amorphous Ni57Fe14Co12P17 by ML-r²SCAN (remark: a learned potential made the glass) → formation energy per atom -0.2 eV atom⁻¹
a-Ni0.73Si0.16Ga0.11 by ML-r²SCAN (remark: a learned potential made the glass) → formation energy per atom -0.3 eV atom⁻¹
non-crystalline silicon hafnium oxynitride (Hf/(Si+Hf) = 0.21, N/(N+O) = 0.24) by ML-r²SCAN+rVV10 (remark: a learned potential made the glass) → formation energy per atom -2.6 eV atom⁻¹
a-Ti0.82Ni0.18 by ML-r²SCAN (remark: a learned potential made the glass) → formation energy per atom -0.1 eV atom⁻¹
amorphous Sb47Cu40Te13 by ML-r²SCAN+rVV10 (remark: a learned potential made the glass) → formation energy per atom 0.1 eV atom⁻¹
non-crystalline aluminum silicon oxynitride (Si/(Al+Si) = 0.4, N/(N+O) = 0.43) by ML-r²SCAN+rVV10 (remark: a learned potential made the glass) → formation energy per atom -2.2 eV atom⁻¹
non-crystalline zirconium silicon strontium hafnium oxynitride (Si/(Zr+Si+Sr+Hf) = 0.19, Sr/(Zr+Si+Sr+Hf) = 0.14, Hf/(Zr+Si+Sr+Hf) = 0.08, N/(N+O) = 0.32) by ML-r²SCAN+rVV10 (remark: a learned potential made the glass) → formation energy per atom -2.8 eV atom⁻¹
non-crystalline B0.89Hf0.11O1.55 by ML-r²SCAN+rVV10 (remark: a learned potential made the glass) → formation energy per atom -2.7 eV atom⁻¹
a-Co0.43P0.33Zr0.17Fe0.07 by ML-r²SCAN (remark: a learned potential made the glass) → formation energy per atom -0.6 eV atom⁻¹
amorphous Sn45Zn40Ag15 oxide by ML-r²SCAN+rVV10 (remark: a learned potential made the glass) → formation energy per atom -1.6 eV atom⁻¹
non-crystalline Se0.71Ge0.19Ta0.1 by ML-r²SCAN+rVV10 (remark: a learned potential made the glass) → formation energy per atom -0.3 eV atom⁻¹
non-crystalline Pb0.59Al0.26Ca0.15O1.13 by ML-r²SCAN+rVV10 (remark: a learned potential made the glass) → formation energy per atom -2.1 eV atom⁻¹
amorphous Ti60Hf40 oxide by ML-r²SCAN+rVV10 (remark: a learned potential made the glass) → formation energy per atom -3.5 eV atom⁻¹
amorphous Al57B34Lu9 oxide by ML-r²SCAN+rVV10 (remark: a learned potential made the glass) → formation energy per atom -3.1 eV atom⁻¹
non-crystalline Nb0.47Si0.3S0.14Ti0.09 by ML-r²SCAN+rVV10 (remark: a learned potential made the glass) → formation energy per atom -0.6 eV atom⁻¹
non-crystalline P0.74Ba0.18Al0.08O2.15 by ML-r²SCAN+rVV10 (remark: a learned potential made the glass) → formation energy per atom -2.6 eV atom⁻¹
amorphous Sb30Ga17S53 by ML-r²SCAN+rVV10 (remark: a learned potential made the glass) → formation energy per atom -0.4 eV atom⁻¹
non-crystalline Te0.65Ge0.29P0.06 by ML-r²SCAN+rVV10 (remark: a learned potential made the glass) → formation energy per atom 0.1 eV atom⁻¹
non-crystalline Sn0.66W0.2Si0.14O2.2 by ML-r²SCAN+rVV10 (remark: a learned potential made the glass) → formation energy per atom -2.0 eV atom⁻¹
amorphous Nb87Fe13 oxide by ML-r²SCAN+rVV10 (remark: a learned potential made the glass) → formation energy per atom -2.8 eV atom⁻¹
non-crystalline Si-B-N (43 at.% B and 12 at.% N, balance Si, 2.317 g/cc) by ML-r²SCAN+rVV10 (remark: a learned potential made the glass) → formation energy per atom 0.1 eV atom⁻¹
non-crystalline Si-C-N (27 at.% C and 20 at.% N, balance Si, 2.588 g/cc) by ML-r²SCAN+rVV10 (remark: a learned potential made the glass) → formation energy per atom -0.2 eV atom⁻¹
a-Cu0.81Ti0.11Nb0.08 by ML-r²SCAN (remark: a learned potential made the glass) → formation energy per atom 0.1 eV atom⁻¹
amorphous Si63B28Zr9 oxynitride with 17% N by ML-r²SCAN+rVV10 (remark: a learned potential made the glass) → formation energy per atom -2.5 eV atom⁻¹